| formula | space group | functional | result |
|---|---|---|---|
| intermetallic Sc₅HfPd₄ | P4/mmm, tetragonal | ML-r²SCAN | plasma energy 4.50 eV |
| intermetallic Ca₂NiSc₈ | P4/mmm, tetragonal | ML-r²SCAN | plasma energy 1.84 eV |
| intermetallic Hf₂Ni₃Al | Pmmn, orthorhombic | ML-r²SCAN | plasma energy 3.42 eV |
| intermetallic Sc₆NbAl₃ | P2₁/m, monoclinic | ML-r²SCAN | plasma energy 1.50 eV |
| ordered NaCd₀.₅Mg₀.₅ | F4̄3m, cubic | ML-r²SCAN | plasma energy 6.55 eV |
| yttrium titanium chromium selenide (Y₂₄Ti₃CrSe₈) | Immm, orthorhombic | ML-r²SCAN+rVV10 | plasma energy 1.32 eV |
| MoFe3Pt4 | P2/m | ML-r²SCAN | plasma energy 4.61 eV |
| In2Ni11GePbW | P-3m1 | ML-r²SCAN | plasma energy 2.74 eV |
| Ce3In4Ge | I4/mcm | ML-r²SCAN | intraband plasma energy at the r2SCAN level 1.78 eV |
| intermetallic ScReZn₄ | Immm, orthorhombic | ML-r²SCAN | plasma energy 3.79 eV |
| intermetallic AuNi₈ | I4/mmm, tetragonal | ML-r²SCAN | plasma energy 6.08 eV |
| intermetallic Ca₅Rh₂ | C2/c, monoclinic | ML-r²SCAN | plasma energy 2.46 eV |
| ordered Hf₀.₅Zr₀.₅Al | Pmmm, orthorhombic | ML-r²SCAN | plasma energy 4.74 eV |
| Zn2Ni3Ag | P4/mmm | ML-r²SCAN | plasma energy 5.66 eV |
| intermetallic TiHg₂ | P6/mmm, hexagonal | ML-r²SCAN+rVV10 | plasma energy 3.79 eV |
| Ga₂NNiP | C222, orthorhombic | ML-r²SCAN | plasma energy 1.74 eV |
| silver zirconium sulfide (AgZrS₂) | R3̄m, rhombohedral | ML-r²SCAN+rVV10 | plasma energy 4.04 eV |
| intermetallic CoPdPt₂ | R3̄m, rhombohedral | ML-r²SCAN | plasma energy 6.86 eV |
| intermetallic NbHg₈Al₂ | C2/m, monoclinic | ML-r²SCAN | plasma energy 3.98 eV |
| tungsten molybdenum osmium boride (WMoOsB) | P4/nmm, tetragonal | ML-r²SCAN | plasma energy 5.08 eV |
| CaSi2Ga4 | Pnma | ML-r²SCAN | plasma energy 3.09 eV |
| intermetallic La₂Pd₄AuPt₃ | P4̄m2, tetragonal | ML-r²SCAN | plasma energy 3.24 eV |
| manganese calcium silicide (Mn₆Ca₂₃Si) | Cm, monoclinic | ML-r²SCAN | plasma energy 1.46 eV |
| nickel gallium antimonide (NiGa₂Sb₃) | P2₁, monoclinic | ML-r²SCAN+rVV10 | plasma energy 3.15 eV |
| magnesium cobalt phosphide (Mg₄Co₇P₆) | Im3̄m, cubic | ML-r²SCAN | plasma energy 1.96 eV |
| tungsten palladium manganese phosphide (WPdMn₂P₄) | P6̄m2, hexagonal | ML-r²SCAN | plasma energy 2.86 eV |
| intermetallic Cr₅MnRh₆ | Cmmm, orthorhombic | ML-r²SCAN | plasma energy 4.11 eV |
| MnS5F | P1 | ML-r²SCAN | plasma energy 1.48 eV |
| magnesium platinum antimonide (Mg₃Pt₄Sb) | P4̄m2, tetragonal | ML-r²SCAN | plasma energy 5.30 eV |
| Fe₄GeNiPt₃ | I4/mmm, tetragonal | ML-r²SCAN | plasma energy 5.13 eV |
| intermetallic NiW₂PtGa₄ | R3̄m, rhombohedral | ML-r²SCAN | plasma energy 4.00 eV |
| intermetallic Cu₂NiIn | Pnma, orthorhombic | ML-r²SCAN | plasma energy 5.60 eV |